Surrogate-model predictions

1. ruthenium dioxide (110) (P42/mnm) on a zirconium diboride (10-11) (P6/mmm) substrate: ML-r²SCAN+rVV10 work of separation 3.06 J/m²
2. germanium telluride (11-20) (R3m) on a Sr2GeSe4 (010) (Ama2) substrate: ML-r²SCAN+rVV10 work of separation 0.48 J/m²
3. I4/mmm NbPd3(001) on Fd-3m MgAl2O4(100): ML-r²SCAN+rVV10 (remark: this method failed a lab check: work of separation) work of separation 3.21 J/m²
4. dimolybdenum nitride (101) (I41/amd) on a TaRu (101) (P4/mmm) substrate: ML-r²SCAN+rVV10 work of separation 5.17 J/m²
5. lithium hexafluorozirconate (10-11) (P-31m) on a Na2PtO2 (011) (Immm) substrate: ML-r²SCAN+rVV10 work of separation 0.33 J/m²
6. silver subfluoride (10-10) (P-3m1) on a platinum manganese (001) (P4/mmm) substrate: ML-r²SCAN+rVV10 work of separation 2.69 J/m²
7. vanadium (110) (Im-3m) on a HgCdO2 (11-1) (C2/m) substrate: ML-r²SCAN+rVV10 (remark: this method failed a lab check: work of separation) work of separation 4.06 J/m²
8. aluminum diboride (10-11) (P6/mmm) on an iridium (100) (Fm-3m) substrate: ML-r²SCAN+rVV10 work of separation 5.06 J/m²
9. TmIn3 (111) (Pm-3m) on a CuAu3 (111) (Pm-3m) substrate: ML-r²SCAN+rVV10 work of separation 2.24 J/m²
10. hafnium nitride (100) (Fm-3m) on a magnesium germanium phosphide (001) (I-42d) substrate: ML-r²SCAN+rVV10 (remark: this method failed a lab check: work of separation) work of separation 1.72 J/m²
11. Pt2Ge (10-10) (P-62m) on a Mo3Ga (110) (Pm-3n) substrate: ML-r²SCAN+rVV10 work of separation 4.67 J/m²
12. K(110) on YSi(010) (CrB structure): ML-r²SCAN+rVV10 (remark: this method has passed no lab check, and failed one on pairs that react) work of separation 0.56 J/m²